Estimated by a model fitted to DFT

Pbam Y4C5(010) on P42/mnm TiO2(110) by ML-estimated r2SCAN+rVV10 (remark: this method failed a lab check: work of separation) -> separation work 2.28 J/m2
I4/mmm TiGa3(001) on I4/mcm Ba3TiS5(001) by ML-estimated r2SCAN+rVV10 (remark: this method failed a lab check: work of separation) -> separation work 1.01 J/m2
cubic PrMg (111) on a silicon carbide (111)A (F-43m) substrate by ML-estimated r2SCAN+rVV10 (remark: this method failed a lab check: work of separation) -> separation work 3.75 J/m2
rhombohedral PdCoO2 (01-12) on an orthorhombic dinickel silicide (001) substrate by ML-estimated r2SCAN+rVV10 -> separation work 2.39 J/m2
monoclinic tantalum diantimonide (001) on an orthorhombic beryllium aluminate (100) substrate by ML-estimated r2SCAN+rVV10 (remark: this method failed a lab check: work of separation) -> separation work 1.73 J/m2
orthorhombic hafnium pentatelluride (010) on a trigonal SrMg2Bi2 (0001) substrate by ML-estimated r2SCAN+rVV10 (remark: this method failed a lab check: work of separation) -> separation work 0.36 J/m2
hexagonal Ta5N6 (0001) on an orthorhombic indium monosulfide (010) substrate by ML-estimated r2SCAN+rVV10 (remark: this method failed a lab check: work of separation) -> separation work 2.44 J/m2
Na(110) on Na2O(111) (antifluorite structure) by ML-estimated r2SCAN+rVV10 (remark: this method failed a lab check: a work of adhesion's change between two substrates) -> ideal work of separation (W_sep) 0.28 J/m2
Cmcm CrB(111) on F-43m CdSe(110) by ML-estimated r2SCAN+rVV10 (remark: this method failed a lab check: work of separation) -> separation work 1.07 J/m2
cubic Ti3AlN (111) on a cubic ThRh3 (111) substrate by ML-estimated r2SCAN+rVV10 -> separation work 4.72 J/m2
hexagonal zirconium diboride (10-11) on a tetragonal TiAlN2 (001) [rock salt (100)] substrate by ML-estimated r2SCAN+rVV10 -> separation work 2.93 J/m2
orthorhombic LaRh (010) on a hexagonal YCu5 (10-10) substrate by ML-estimated r2SCAN+rVV10 -> separation work 1.97 J/m2